Machine-learning estimates (not simulated directly)

Formula; Space group; Theory; Debye temperature ΘD based on the mean phonon frequency ⟨ω⟩ [K]
B₂Cu₃O₇Ra; No. 70; ML-r2SCAN meta-GGA; 871
BNa₃O₃; No. 167; ML-r2SCAN meta-GGA; 779